The following values are all machine-learning estimates of the named functional's results, rather than calculations or measurements. Some random noise has been added.

The ML-estimated HSE06 binding energy of the complex (positive = bound) for neutral pair from neutral constituents for Cl on O's site next to interstitial Pt in Cu2O (Pn-3m) is 1.4 eV.
In the ML-estimated r2SCAN description of ZrC (rock salt) on Si(110) with the Al_Si substitutional defect at the interface (remark: an idealized interface), the interface segregation energy (lowest-energy interface site minus semiconductor bulk site) is -0.90 eV.
Modelling Sn at the Si position neighboring a Co interstitial in zinc-blende Si0.5Ge0.5 (chemically ordered alloy) with ML-estimated HSE06, one finds that the association energy (neutral defects, positive = bound) is about 0.06 eV.
Checked the ML-estimated r²SCAN+rVV10 work of separation (relaxed, with the impurity staying on whichever surface gives the lower energy) for Ta2C(01-11) (anti-CdI2 structure) covered first with S impurities at 1.3e15 cm⁻² and then with Y(0001) (remark: this method has passed no lab check, and failed one on pairs that react) and got about 1.9 J/m².
